Machine-learning estimates, not calculations

ML-HSE06 hybrid DFT run on monoclinic gallium oxide, interstitial Cl adjacent to a Zn-for-Ga substitution (Clᵢ–Zn_Ga) (remark: shallow levels aren't counted) finished: Ec − ε(1+/0) = 3.53 eV